Calculated results with some random noise added

| Formula | System | Theory | Remark | (+1/+2) defect level above the top of the valence band [eV] |
|---|---|---|---|---|
| sapphire (Al₂O₃) | La_Al–Mg_Al | approximate HSE06 | the host may rearrange around La_Al–Mg_Al(+1) | 0.44 |
| 4H-SiC | Mg_Si–P_C | approximate HSE06 | - | -0.08 |